Estimates only: a machine-learned model predicted what each named method would give, and no value below is a calculation or measurement. Some random noise has been added.

The ML-HSE06 number for the binding energy (positive if they attract) (between neutral defects) of a Mo interstitial defect adjacent to a vanadium interstitial defect in rutile titanium dioxide is 0.4 eV.
As for Pd on Ge's site next to Zn on Si's site in zinc-blende SiGe (F-43m, an ordered alloy), the E<sub>bind</sub> (energy released on pairing) for neutral defects with ML-HSE06 comes out at 0.4 eV.
For the La2Ni3 (relaxed from COD 1540869)/Si(110) heterointerface hosting the Ti_i defect (remark: an idealized interface), the ML-r²SCAN best-site segregation energy (interface minus semiconductor interior) is about -2.0 eV.
Evaluating the work of adhesion (energy per area to part the interface into relaxed surfaces, leaving the impurity where the energy is lower) for an interface holding chlorine at a dose of 9.2e14 cm^-2 between Mo(110) and Mo2N(001) (remark: not checked against measurements) with ML-r²SCAN gives 0.48 J/m².
In this work, the binding energy (positive if they attract) (between neutral defects) for the (As(O)–N(i)) defect complex in rutile tin dioxide at the ML-HSE06 level is about 3.4 eV.
The ML-r²SCAN functional places the segregation energy per atom (most stable interface position minus a position inside the semiconductor) for interstitial hydrogen at the Al2Mg2O5/Si(001) interface (remark: an idealized interface; a learned potential made the glass) at about -0.5 eV.
Using ML-HSE06, we find that the cumulative binding energy for a vacancy whose nearest neighbours include one Mg and one Bi in diamond-cubic Ge (Fd-3m) (remark: all defects neutral) is 3.7 eV.
For the segregation energy of a substitutional antimony atom in the interfacial region of Li/Ge(001) (remark: an idealized interface), ML-r²SCAN yields about -1.48 eV.
Method: ML-r²SCAN; property: relaxed separation work; structure: the interface between Cu3Au(111) and Al-terminated Ti2AlN(0001) containing boron at 2.0 atoms per nm² (remark: not checked against measurements); value: 2.5 J/m².
The ML-r²SCAN result for the segregation energy (energy change on moving the dopant from inside the semiconductor to its most stable interface site) of an interstitial oxygen atom at the Ti (hcp)/Ge(001) interface (remark: an idealized interface) is -2.44 eV.
Within the ML-HSE06 approximation, the complex binding energy (energy cost of separating the pair) for neutral defects for the C(Si)–Cl(i) pair in diamond cubic Si (Fd-3m) takes the value about 0.26 eV.
Modelling the complex formed by substitutional Ca on the Al site and a vanadium interstitial in corundum (Al2O3) with ML-HSE06, one finds that the binding energy E_b (> 0 is attractive) for neutral pair from neutral constituents is 6.7 eV.
The ML-HSE06 value of the pair dissociation energy (energy needed to split the neutral pair into isolated neutral defects) for the Te_S substitutional defect in the first coordination shell of the Mg_W substitutional defect in WS2 monolayer is 1.0 eV.
The ML-r²SCAN+rVV10 functional places the relaxed film-substrate work of separation for the Pd(001)/MoO2(100) interface after the addition of fluorine at 7.9 atoms per nm² (remark: this method has passed no lab check, and failed one on pairs that react) at 1.0 J/m².
Within the ML-HSE06 approximation, the incremental interstitial binding energy for aluminum at an interstitial site trapped by the dopant-decorated vacancy P2V in diamond cubic Si (Fd-3m) (remark: all defects neutral) takes the value 5.42 eV.
System: interstitial titanium at the boundary between Si(110) and a film of Pt3In (remark: an idealized interface); functional: ML-r²SCAN; segregation energy per dopant atom: about -1.78 eV.
ML-r²SCAN puts the best-site segregation energy for a single scandium interstitial located at the SiGe(110)/NiSi boundary (remark: an idealized interface) at about -1.4 eV.
